Compound & Functional & Remark & Result \\
\hline
interface of β-AlGaO3 with β-Al0.75Ga1.25O3, strained to β-Sc2O3 (−201) & an ML model of a dielectric-dependent hybrid + SOC & this method failed a lab check & conduction band offset ΔEc (positive if lower in β-AlGaO3) -0.2 eV \\
interface of CaTiO3 with CaHf0.5Ti0.5O3, strained to LaScO3 (001) & an ML model of a dielectric-dependent hybrid + SOC & this method failed a lab check & conduction band offset ΔEc (positive if lower in CaTiO3) 0.7 eV \\
interface of AgTaO3 with K0.5Na0.5NbO3, strained to SrZrO3 (001) & an ML model of a dielectric-dependent hybrid + SOC & this method failed a lab check & conduction band offset ΔEc (positive if lower in AgTaO3) -0.7 eV \\
interface of β-Al1.25In0.5Ga0.25O3 with β-Al1.25In0.25Ga0.5O3, strained to β-AlGaO3 (010) & an ML model of a dielectric-dependent hybrid + SOC & this method failed a lab check & conduction band offset ΔEc (positive if lower in β-Al1.25In0.5Ga0.25O3) 0.4 eV \\
K0.5Ag0.5NbO3/SrTi0.75Ge0.25O3 on BaSnO3(001) & an ML model of a dielectric-dependent hybrid + SOC & this method failed a lab check & conduction band offset ΔEc (positive if lower in K0.5Ag0.5NbO3) 0.5 eV \\
interface of β-In0.5Ga1.5O3 with β-Al1.25In0.5Ga0.25O3, strained to β-Al0.75Ga1.25O3 (001) & an ML model of a dielectric-dependent hybrid + SOC & this method failed a lab check & conduction band offset ΔEc (positive if lower in β-In0.5Ga1.5O3) 0.8 eV \\
Ba0.5Pb0.5ZrO3/SrSnO3 on LaScO3(001) & an ML model of a dielectric-dependent hybrid + SOC & this method failed a lab check & conduction band offset ΔEc (positive if lower in Ba0.5Pb0.5ZrO3) -1.0 eV \\
interface of β-Al1.25In0.5Ga0.25O3 with β-Al0.75In0.5Ga0.75O3, strained to β-Al0.5Ga1.5O3 (−201) & an ML model of a dielectric-dependent hybrid + SOC & this method failed a lab check & conduction band offset ΔEc (positive if lower in β-Al1.25In0.5Ga0.25O3) -0.4 eV \\
interface of Ba0.5Pb0.5Hf0.75Ti0.25O3 with BaHf0.5Sn0.5O3, strained to SrHf0.75Ti0.25O3 (001) & an ML model of a dielectric-dependent hybrid + SOC & this method failed a lab check & conduction band offset ΔEc (positive if lower in Ba0.5Pb0.5Hf0.75Ti0.25O3) 2.2 eV \\
interface of Sr0.5Ca0.5SnO3 with La0.5Y0.5Ga0.5Sc0.5O3, strained to PbSn0.5Ti0.5O3 (001) & an ML model of a dielectric-dependent hybrid + SOC & this method failed a lab check & conduction band offset ΔEc (positive if lower in Sr0.5Ca0.5SnO3) 2.6 eV \\
interface of β-In0.5Ga1.5O3 with β-Ga2O3, strained to β-Al0.75Ga1.25O3 (−201) & an ML model of a dielectric-dependent hybrid + SOC & this method failed a lab check & conduction band offset ΔEc (positive if lower in β-In0.5Ga1.5O3) 0.2 eV \\
interface of β-AlIn0.25Ga0.75O3 with β-Al1.5In0.5O3, strained to β-Al0.5Ga1.5O3 (010) & an ML model of a dielectric-dependent hybrid + SOC & this method failed a lab check & conduction band offset ΔEc (positive if lower in β-AlIn0.25Ga0.75O3) 0.2 eV \\
interface of Ba0.5Pb0.5HfO3 with PbSnO3, strained to SrTiO3 (001) & an ML model of a dielectric-dependent hybrid + SOC & this method failed a lab check & conduction band offset ΔEc (positive if lower in Ba0.5Pb0.5HfO3) -0.8 eV \\
interface of Ba0.5Pb0.5HfO3 with BiLuO3, strained to PrScO3 (001) & an ML model of a dielectric-dependent hybrid + SOC & this method failed a lab check & conduction band offset ΔEc (positive if lower in Ba0.5Pb0.5HfO3) 0.1 eV \\
interface of Ba0.5Sr0.5Hf0.75Ti0.25O3 with CaHf0.75Ti0.25O3, strained to Ca0.5Pb0.5Zr0.5Hf0.5O3 (001) & an ML model of a dielectric-dependent hybrid + SOC & this method failed a lab check & conduction band offset ΔEc (positive if lower in Ba0.5Sr0.5Hf0.75Ti0.25O3) 0.2 eV \\
interface of K0.5Ag0.5NbO3 with KNbO3, strained to Sr0.5Pb0.5Ti0.75Ge0.25O3 (001) & an ML model of a dielectric-dependent hybrid + SOC & this method failed a lab check & conduction band offset ΔEc (positive if lower in K0.5Ag0.5NbO3) -0.1 eV \\